formula & space group & system & functional & remark & result \\
\hline
glassy Ta$_{0.68}$Sc$_{0.32}$O$_{2.18}$ & - & - & ML-r²SCAN+rVV10 & a learned potential made the glass & mass density (ρ) 6.88 g cm⁻³ \\
triclinic radium zirconium oxide (RaZr$_{6}$O$_{13}$) & P-1, #2 & V$_{\mathrm{O}}$ & ML-DD-RSH-CAM & further charges may be stable & (1+/0) CTL above the VBM 5.08 eV \\
PdGe & Pnma & - & ML-DFT (LDA) & - & ΔH$_{f}$ -0.49 eV atom⁻¹ \\
tetragonal Ga$_{4}$GeSb$_{2}$Se & I-42m, #121 & - & ML-r²SCAN+rVV10 & - & CBM effective mass 0.059 m₀ \\
monoclinic Sc$_{2}$TiNbMoGa & C2/m, #12 & - & ML-DFT-r2SCAN & - & bulk resistivity at room temperature 123 μΩ-cm \\
Al2GeS & I-42d & temperature: 300 & ML-DFT-r2SCAN & - & isotropic average of the lattice thermal conductivity tensor at room temperature without isotopic disorder (phonon Boltzmann equation, r2SCAN meta-GGA) 19.3 W/(m·K) \\
Au with Tl in solid solution (600 K) & - & - & ML-DFT-r2SCAN & - & grain boundary segregation free energy -0.38 eV \\
film of Fm-3m KF(100) on Pnma NiSi(001) & - & - & ML-r²SCAN+rVV10 & this method failed a lab check & work of separation W$_{sep}$ 0.75 J m⁻² \\
orthorhombic molybdenum nitride (Mo$_{3}$N$_{4}$) & Cmcm, #63 & - & ML-DFT-r2SCAN & - & predicted bandgap 0.00 eV \\
ZnYO3 & Cmcm & neutral Y vacancy, Y-rich & ML-DFT-r2SCAN & - & ΔE$_{f}$ 13.09 eV \\
monoclinic K$_{3}$HSe$_{2}$O$_{8}$ & C2/c, #15 & (11-1) facet, from the bulk band edges & ML-DFT-r2SCAN & - & ionization potential (IP) 6.69 eV \\
amorphous As18Se52Te30 & - & - & ML-r²SCAN+rVV10 & a learned potential made the glass & E-modulus 15.8 GPa \\